Neural-network predictions for known or invented materials:

[ML-r²SCAN] (21-1) Au7 Pt3 Si2 Th35 Tl14 surface in Pm, No. 6: surface energy = 1.13 J/m²